Estimates, from a fitted model

# ML-estimated bulk modulus [gigapascals]; ML-estimated formation enthalpy [eV/atom]; ML-estimated thermal conductivity [W/(m K)]
ScCoSnRh = 152 -0.70 25.0
BaV(GeO3)2 = 93 -2.41 2.60
KNa₃PNO₃ = 46.7 -1.86 1.42
Cd₃CaTa₂O₉ (cadmium calcium tantalum oxide) = 148 -2.50 1.77
Sn(Mo3Se4)2 (space group R-3) = 60 -0.55 1.42
SrSb₂H₂F₁₄ = 17.5 -2.54 1.17
NiGa₂Br₈ (nickel gallium bromide) = 12.8 -0.91 0.90
Sb₀.₉₇Ge₀.₀₃ = 40.0 -0.02 7.6
Rb₂CaIrO₆ (rubidium calcium iridium oxide) = 86 -1.62 3.44
GeClO = 16.2 -1.41 2.72
Li3AlV0.2Mo2As1.8O14 = 54 -2.12 2.14
PbNdO₂Br = 55 -2.43 1.32
Al-Co-W-Rh compound Al₀.₈Co₆.₃₂W₀.₇₉₂Rh₀.₀₈₈ = 205 -0.10 19.4
Er2O7Zr2 = 171 -3.84 1.89
Gd2Fe2Se2O3 = 88 -2.26 2.44
ErIn2O2 (space group I4/mmm) = 75 -2.09 16.4